According to ML-DFT (r2SCAN), the (310) surface of Te9Mn4 (I4/m) has a surface energy of 0.2 J/m2.
According to ML-DFT (r2SCAN), the (111) surface plane of Al2In2MgHg3Cs4Te12 (C2/c, #15) has a surface energy of 0.2 J/m2.